Estimates, from a fitted model

ML-estimated formation enthalpy [eV atom⁻¹]
Fe$_2$Ni$_2$GeO$_7$ = -1.6
Cs$_3$La$_2$Y$_3$F$_{18}$ = -4.1
AsPtSe = -0.44
Rb3P2Cl9 = -1.4
AgAuBr4 = -0.31
Bi$_2$Ca$_3$I$_{12}$ = -1.1
Ba$_7$Ge$_2$Fe$_2$O$_{13}$ = -2.6
SbF2 (P21/c) = -2.0
LaTaI$_2$O$_7$ = -2.1
TbEu$_3$Al$_6$ = -0.44
TiCr$_3$ = -0.05
W$_6$N$_7$ = -0.29
Br6OPr4 = -2.3
Ca$_2$NiSi$_2$O$_7$ = -3.0
Na$_2$Zr$_6$O$_{13}$ = -3.5
orthorhombic BaSrPr$_2$O$_5$ (Pnma) = -3.4